In0.5Ga0.5As/Al0.6875Ga0.3125As0.625Sb0.375 on InP(001)
functional: ML-HSE06 with spin–orbit coupling
predicted band gap Eg of the second layer: 1.5 eV

Mn2SnIn [#47]
functional: ML-r2SCAN meta-GGA
elastic modulus c11: 117 GPa

LaRu2Al2C [Cmmm]
functional: ML-r2SCAN meta-GGA
ωp,min: 3.3 eV

Ca2CdGeO4 [#2]
functional: ML-r2SCAN meta-GGA
zero-point energy correction: 52 meV/atom

YCsSeS [P3m1]
functional: ML-r2SCAN meta-GGA
largest piezoelectric energy harvesting (PEH) figure of merit: 0.3 GPa

MgCd2F6 [R3]
functional: ML-r2SCAN+U
m*_DOS,h: 16 m_e

BaSrZnP2 [P-1], at 300 K
functional: ML-r2SCAN+rVV10
median vg (heat carriers): 2.3 km/s

C4Na4CdN6S4 [#15]
functional: ML-r2SCAN with spin–orbit coupling
conduction-band spin-splitting coefficient α: 0.000 eV Å